According to ML-r²SCAN with HSE06 band edges, TaB in contact with InGaP$_2$(001) (remark: this method failed a lab check) has a Schottky barrier Φ$_n$ of 0.84 eV. According to ML-r²SCAN with HSE06 band edges, NbC in contact with Si(100) (remark: this method failed a lab check) has a Schottky barrier Φ$_n$ of 0.38 eV. At the ML-r²SCAN with HSE06 band edges level, Pd in contact with N-terminated diamond(100) (remark: this method failed a lab check) shows a Schottky barrier Φ$_n$ of 3.28 eV. According to ML-r²SCAN with HSE06 band edges, AuIn$_2$ in contact with InGaAs$_2$(001) (remark: this method failed a lab check) has a Schottky barrier Φ$_n$ of 0.06 eV. At the ML-r²SCAN with HSE06 band edges level, Ni$_2$In in contact with N-terminated diamond(100) (remark: this method failed a lab check) shows a Schottky barrier Φ$_n$ of 3.28 eV. At the ML-r²SCAN with HSE06 band edges level, Nb$_3$In in contact with Si(111), with interfacial La (remark: this method failed a lab check) shows a Schottky barrier Φ$_n$ of 0.28 eV. At the ML-r²SCAN with HSE06 band edges level, Sc$_3$In in contact with SiGe(110) (remark: this method failed a lab check) shows a Schottky barrier Φ$_n$ of 0.49 eV. According to ML-r²SCAN with HSE06 band edges, ZrSi in contact with SiGe(100) (remark: this method failed a lab check) has a Schottky barrier Φ$_n$ of 0.59 eV. According to ML-r²SCAN with HSE06 band edges, Hf2Si on AlSb(001) (remark: this method failed a lab check) has a Schottky barrier Φ$_n$ of 0.96 eV. At the ML-r²SCAN with HSE06 band edges level, CuZn in contact with Si(111), with interfacial W (remark: this method failed a lab check) shows a Schottky barrier Φ$_n$ of 0.57 eV. According to ML-r²SCAN with HSE06 band edges, Hf4CuSi4 on BP(110) (remark: this method failed a lab check) has a Schottky barrier Φ$_n$ of 1.22 eV. According to ML-r²SCAN with HSE06 band edges, HfOs in contact with diamond(110) (remark: this method failed a lab check) has a Schottky barrier Φ$_n$ of 4.36 eV. According to ML-r²SCAN with HSE06 band edges, LaIr$_5$ in contact with InAlAs$_2$(110) (remark: this method failed a lab check) has a Schottky barrier Φ$_n$ of 0.42 eV. At the ML-r²SCAN with HSE06 band edges level, ScNi$_2$Ga in contact with N-terminated diamond(111) (remark: this method failed a lab check) shows a Schottky barrier Φ$_n$ of 0.60 eV. According to ML-r²SCAN with HSE06 band edges, LaRu$_2$ in contact with Ge(111) (remark: this method failed a lab check) has a Schottky barrier Φ$_n$ of 0.53 eV. At the ML-r²SCAN with HSE06 band edges level, HfSn in contact with Si(100) (remark: this method failed a lab check) shows a Schottky barrier Φ$_n$ of 0.29 eV. At the ML-r²SCAN with HSE06 band edges level, Ni$_2$In in contact with AlGaAs$_2$(110) (remark: this method failed a lab check) shows a Schottky barrier Φ$_n$ of 0.95 eV. According to ML-r²SCAN with HSE06 band edges, Hf$_4$CuSi$_4$ in contact with In$_2$AsP(110) (remark: this method failed a lab check) has a Schottky barrier Φ$_n$ of -0.12 eV. According to ML-r²SCAN with HSE06 band edges, AuCu$_3$ in contact with InAlAs$_2$(001) (remark: this method failed a lab check) has a Schottky barrier Φ$_n$ of 0.64 eV. According to ML-r²SCAN with HSE06 band edges, Cr3Si on β-Ga2O3(100) (remark: this method failed a lab check) has a Schottky barrier Φ$_n$ of 0.34 eV. At the ML-r²SCAN with HSE06 band edges level, LaZn5 on InP(001) (remark: this method failed a lab check) shows a Schottky barrier Φ$_n$ of 0.08 eV. At the ML-r²SCAN with HSE06 band edges level, RuB$_2$ in contact with ZnO(10$\bar{1}$0) (remark: this method failed a lab check) shows a Schottky barrier Φ$_n$ of -0.21 eV. At the ML-r²SCAN with HSE06 band edges level, Pt$_3$Si in contact with Ge(111) (remark: this method failed a lab check) shows a Schottky barrier Φ$_n$ of 0.73 eV. According to ML-r²SCAN with HSE06 band edges, Pt$_2$Ge in contact with Si(111), with interfacial P (remark: this method failed a lab check) has a Schottky barrier Φ$_n$ of 0.52 eV. At the ML-r²SCAN with HSE06 band edges level, Pd$_2$Ge in contact with AlN(000$\bar{1}$) (remark: this method failed a lab check) shows a Schottky barrier Φ$_n$ of 3.66 eV. According to ML-r²SCAN with HSE06 band edges, V in contact with GaN(10$\bar{1}$0) (remark: this method failed a lab check) has a Schottky barrier Φ$_n$ of 0.64 eV. At the ML-r²SCAN with HSE06 band edges level, Rh$_2$Si in contact with GaN(0001) (remark: this method failed a lab check) shows a Schottky barrier Φ$_n$ of 1.22 eV. At the ML-r²SCAN with HSE06 band edges level, Mg2La on H-terminated diamond(110) (remark: this method failed a lab check) shows a Schottky barrier Φ$_n$ of 4.50 eV. At the ML-r²SCAN with HSE06 band edges level, MoPt2Si3 on Ga2AsP(110) (remark: this method failed a lab check) shows a Schottky barrier Φ$_n$ of 1.19 eV. According to ML-r²SCAN with HSE06 band edges, Sc$_5$Pb$_3$ in contact with Si(111), with interfacial Sb (remark: this method failed a lab check) has a Schottky barrier Φ$_n$ of 0.19 eV. At the ML-r²SCAN with HSE06 band edges level, Ti$_3$Pt$_5$ in contact with InAlAs$_2$(001) (remark: this method failed a lab check) shows a Schottky barrier Φ$_n$ of 0.57 eV. At the ML-r²SCAN with HSE06 band edges level, V$_2$B$_3$ in contact with AlGaAs$_2$(001) (remark: this method failed a lab check) shows a Schottky barrier Φ$_n$ of 0.91 eV.